Pt6CuZn5 (space group Immm) was studied in ML-r²SCAN, where its ħω_p equals 6.58 eV.
Mn9Ga7 (space group P4mm) was studied in ML-r²SCAN, where its unscreened plasma frequency ωp from the r²SCAN functional equals 2.77 eV.
Within ML-r²SCAN+rVV10, BaP15 (space group P-1) is found to have a ħω_p of 1.32 eV.
Within ML-r²SCAN, Cu14GeAl (space group Amm2) is found to have a ħω_p of 6.22 eV.
Mn3Si9Pd8Pt (space group I4_1/amd) was studied in ML-r²SCAN, where its ħω_p equals 2.72 eV.
Ti8MoSb2 (space group Immm) was studied in ML-r²SCAN, where its ħω_p equals 1.76 eV.
La2Cu2Sc3 (space group Cmcm) was studied in ML-r²SCAN, where its ħω_p equals 2.07 eV.
Within ML-r²SCAN, Yb2Pt3IrGa4 (space group P-4m2) is found to have a ħω_p of 3.46 eV.
MgAuZn2 (space group F-43m) was studied in ML-r²SCAN, where its ħω_p equals 8.71 eV.
Within ML-r²SCAN, Nd8SiGe3Sb9Au3 (space group Pmmm) is found to have a ħω_p of 3.59 eV.
Within ML-r²SCAN, LaPt3Cu2 (space group P6/mmm) is found to have a ħω_p of 4.20 eV.
Within ML-r²SCAN, Pr3Zr12TiPd8 (space group C2/m) is found to have a ħω_p of 2.17 eV.
Within ML-r²SCAN, Sr3PtAl3Ge2 (space group P-62m) is found to have a ħω_p of 3.04 eV.
Within ML-r²SCAN, Y2Ir2Al (space group C2/c) is found to have a ħω_p of 2.38 eV.
ScTi6Ag (space group P4/mmm) was studied in ML-r²SCAN, where its ħω_p equals 2.03 eV.
Sr5LaSc6Pd4Ru (space group C2/m) was studied in ML-r²SCAN, where its ħω_p equals 1.89 eV.
Within ML-r²SCAN, Ti2Co2In (space group Cmmm) is found to have a ħω_p of 3.17 eV.
Ba5B3N6 (space group Im-3m) was studied in ML-r²SCAN+rVV10, where its ħω_p equals 1.76 eV.
CaMgMn3Ir14 (space group P2) was studied in ML-r²SCAN, where its ħω_p equals 2.63 eV.
TlPb7 (space group Fm-3m) was studied in ML-r²SCAN, where its ħω_p equals 6.76 eV.
NiAl2Si2 (space group Immm) was studied in ML-r²SCAN, where its ħω_p equals 6.07 eV.
Zn5Si9Sn3Ru6Pt3 (space group I-4m2) was studied in ML-r²SCAN, where its ħω_p equals 2.69 eV.
Mg15TaCuPt6 (space group Pnma) was studied in ML-r²SCAN, where its ħω_p equals 3.16 eV.
Within ML-r²SCAN, Sc3Mg3Ga2 (space group Cmcm) is found to have a ħω_p of 2.61 eV.
Within ML-r²SCAN, Sr6Cu12SnGe2Sb9 (space group P2_1/m) is found to have a ħω_p of 3.20 eV.
Within ML-r²SCAN, Zr3Nb9Au4C4 (space group Ibam) is found to have a ħω_p of 2.29 eV.
Within ML-r²SCAN, Sr2NiIrIn4 (space group Amm2) is found to have a ħω_p of 3.93 eV.
CuGa2In5 (space group I4/mmm) was studied in ML-r²SCAN, where its ħω_p equals 8.70 eV.
Within ML-r²SCAN, Zn6SnIn2 (space group P-1) is found to have a ħω_p of 7.36 eV.
NbV2Ir3 (space group P4/mmm) was studied in ML-r²SCAN, where its ħω_p equals 5.76 eV.
Within ML-r²SCAN, ZrGaCuSn (space group P4mm) is found to have a ħω_p of 4.94 eV.
Within ML-r²SCAN, VFePt2 (space group P4/mmm) is found to have a ħω_p of 4.17 eV.